ML-r²SCAN predicts that BaB2O2 (P4/nmm) has an estimated VBM–CBM gap of 0.07 eV. ML-HSE predicts that substitutional Nb on the Cd site in CuCdAlS3 (Cm) (remark: further charges may be stable) has an ε(+1/0) − E_v of 0.86 eV. ML-r²SCAN gives ZrTa5C2 (Pm) an E_f of -0.48 eV per atom. ML-HSE06+SOC gives the GaAs–Cd0.1875Mg0.8125S0.75Te0.25 heterointerface (substrate: InP(001)) (remark: this method failed a lab check) a conduction band lineup (Cd0.1875Mg0.8125S0.75Te0.25 measured from GaAs) of 0.65 eV. ML-r2SCAN with HSE06's shift predicts that glassy 94ZrO2·6SrO (remark: a learned potential made the glass; this method failed a lab check) has an estimated Tauc-plot optical bandgap of 5.10 eV. an ML model of a dielectric-dependent hybrid+SOC gives the PbZrO3–SrHfxSn1−xO3 (x = 0.25) heterointerface (substrate: BaSn0.5Ge0.5O3(001)) (remark: this method failed a lab check) a conduction band lineup (SrHf0.25Sn0.75O3 measured from PbZrO3) of 0.61 eV. ML-r2SCAN with HSE06 band edges gives an Er2Pt/β-Ga2O3(001) stack (remark: this method failed a lab check; 4f levels left out) an n-type Schottky barrier height of -0.12 eV. ML-HSE06+D3 predicts that BiAsSe (P2_13) has an estimated VBM–CBM gap of 0.65 eV. ML-HSE predicts that substitutional F on the S site in GaS (P-6m2) (remark: further charges may be stable) has an ε(0/-1) − E_v of 1.37 eV. ML-r2SCAN+rVV10 with HSE06 band edges gives tetragonal Ag2BaGeS4(100) on trigonal Mg4Ta2O9(0001) a valence band lineup (Ag2BaGeS4 measured from Mg4Ta2O9) of 1.26 eV. ML-r²SCAN gives SiAu2Al2 (I4/mmm) a bulk modulus B_0 of 114 GPa. ML-r²SCAN gives Ti4InGe3 (Pmm2) an E_f of -0.50 eV per atom. ML-r2SCAN+rVV10 gives the Ti(0001)/Ta2O5(111) interface (remark: this method failed a lab check) an ideal work of separation (W_sep) of 3.23 J/m^2. ML-r2SCAN+rVV10 with HSE06 band edges gives the Zn(0001)/SnO2(110) interface an n-type Schottky barrier height of -0.43 eV. ML-HSE06+SOC predicts that In0.25Al0.5Ga0.25N/In0.0625Al0.5625Ga0.375N on ZnO(0001) (remark: this method failed a lab check) has a conduction band lineup (In0.0625Al0.5625Ga0.375N measured from In0.25Al0.5Ga0.25N) of 0.56 eV. ML-r²SCAN predicts that Sr2BaZrO6 (P2_1/c) has a modulus of elasticity in shear of 40.3 GPa.